These calculated values have been blurred a little, so none is exact.

Approximate r²SCAN | Nb on Hf's site next to interstitial O in monoclinic HfO2 (P21/c) (remark: the host may rearrange around Nb_Hf–O_i(-3)) | transition level above valence band (-2/-3) | 4.17 eV
What does approximate HSE06 give for the transition level above valence band (-2/-4) of Si on Hf's site next to interstitial O in monoclinic HfO2 (P21/c) (remark: some electrons of Si_Hf–O_i(-4) may be the host's own; Si_Hf–O_i(-4) may not be converged)? 5.04 eV.
Result for C on O's site next to Ga on Al's site in alpha-Al2O3 (R-3c), approximate HSE06 level, transition level above valence band (0/-1): about 3.37 eV.
The approximate HSE06 prediction for the transition level above valence band (0/-2) of the (F_O–Y_Hf) defect complex in monoclinic ordered Hf0.5Zr0.5O2 (Pc, compositionally ordered alloy) is about 4.9 eV.
With approximate PBE0, the transition level above valence band (-2/-3) for the (Ti_Hf–H_i) defect complex in ferroelectric orthorhombic HfO2 is 5.8 eV.
